Properties predicted by machine learning for known or invented materials (not simulated directly):

orthorhombic GaBr<sub>2</sub> (Pnna) was studied in an ML model of a calculation of effective masses (r²SCAN on HSE06's structure, without spin-orbit coupling), where its avg. m<sub>h</sub>* equals 2.61 mₑ. tetragonal AlAsO<sub>3</sub> (P-42<sub>1</sub>c) was studied in ML-DFT-r2SCAN, where its hole effective mass m<sub>h</sub>* equals 3.3 mₑ. Within ML-r²SCAN+rVV10, KCdInSe3 (Cc) is found to have a hole effective mass m<sub>h</sub>* of 1.03 mₑ. Within ML-r²SCAN+rVV10, tetragonal Fr<sub>3</sub>InBr<sub>6</sub> (P4<sub>2</sub>/m) is found to have a hole effective mass m<sub>h</sub>* of 4.1 mₑ. Within ML-r²SCAN+U, orthorhombic Rb<sub>2</sub>LiCoF<sub>6</sub> (Immm) is found to have a hole effective mass m<sub>h</sub>* of 17.7 mₑ. orthorhombic FrTeF<sub>5</sub> (Pnma) was studied in ML-DFT-r2SCAN, where its hole effective mass m<sub>h</sub>* equals 8.3 mₑ. Within ML-r²SCAN+rVV10, monoclinic NaCl·2H<sub>2</sub>O (P2<sub>1</sub>/c) is found to have a hole effective mass m<sub>h</sub>* of 10.0 mₑ. monoclinic Cs<sub>2</sub>NaCo(CN)<sub>6</sub> (P2<sub>1</sub>/c) was studied in ML-DFT-r2SCAN, where its hole effective mass m<sub>h</sub>* equals 16.2 mₑ. trigonal Tl<sub>3</sub>LaSb<sub>2</sub>O<sub>6</sub> (P-3m1) was studied in ML-r²SCAN+rVV10, where its hole effective mass m<sub>h</sub>* equals 1.06 mₑ. Within ML-r²SCAN+rVV10, triclinic C<sub>7</sub>H<sub>9</sub>BrN<sub>4</sub>O<sub>2</sub> (P-1) is found to have a hole effective mass m<sub>h</sub>* of 7.4 mₑ. Ba2SrPbSe4 (P1) was studied in ML-r²SCAN+rVV10, where its hole effective mass m<sub>h</sub>* equals 1.05 mₑ. Within ML-r²SCAN+rVV10, orthorhombic Sr<sub>2</sub>BiAlS<sub>5</sub> (Cmc2<sub>1</sub>) is found to have a hole effective mass m<sub>h</sub>* of 1.01 mₑ. Within ML-DFT-r2SCAN, monoclinic Ra6Ca2IrI3O18 (Pm, monoclinic) is found to have a hole effective mass m<sub>h</sub>* of 8.8 mₑ. Within ML-r²SCAN+rVV10, trigonal Al<sub>10</sub>CdSb<sub>4</sub>Te<sub>6</sub>S (P3m1) is found to have a hole effective mass m<sub>h</sub>* of 0.58 mₑ. Within ML-r²SCAN+rVV10, monoclinic Ba<sub>3</sub>Lu<sub>2</sub>As<sub>4</sub> (C2/c) is found to have a hole effective mass m<sub>h</sub>* of 0.65 mₑ. monoclinic SrYCuSe<sub>3</sub> (P2<sub>1</sub>/m) was studied in ML-r²SCAN+rVV10, where its hole effective mass m<sub>h</sub>* equals 1.04 mₑ. triclinic BeAl<sub>2</sub>Te<sub>3</sub>S (P1) was studied in ML-r²SCAN+rVV10, where its hole effective mass m<sub>h</sub>* equals 0.64 mₑ. Within ML-DFT-r2SCAN, trigonal MgZn<sub>4</sub>Se<sub>5</sub> (P3m1) is found to have a hole effective mass m<sub>h</sub>* of 1.10 mₑ. monoclinic K<sub>3</sub>RbTc<sub>2</sub>O<sub>8</sub> (C2/m) was studied in ML-DFT-r2SCAN, where its hole effective mass m<sub>h</sub>* equals 9.3 mₑ. Within ML-DFT-r2SCAN, triclinic MgCd<sub>2</sub>MoN<sub>4</sub> (P-1) is found to have a hole effective mass m<sub>h</sub>* of 1.57 mₑ. Within ML-r²SCAN+rVV10, tetragonal C<sub>4</sub>H<sub>6</sub>SnO<sub>8</sub> (I4<sub>1</sub>/a) is found to have a hole effective mass m<sub>h</sub>* of 7.6 mₑ. rhombohedral Ag<sub>7</sub>Zr<sub>6</sub>F<sub>31</sub> (R-3) was studied in ML-DFT-r2SCAN, where its hole effective mass m<sub>h</sub>* equals 35 mₑ. Within ML-HSE06 with spin-orbit coupling where it matters, averaged at 300 K, over all directions, tetragonal Fe<sub>5</sub>Al<sub>2</sub>Si<sub>6</sub> (I-4) is found to have a HSE06 mean hole effective mass m<sub>h</sub>* of 1.21 mₑ. Within ML-r²SCAN+rVV10, H28C6BrN6O (P4/mbm) is found to have a hole effective mass m<sub>h</sub>* of 9.4 mₑ.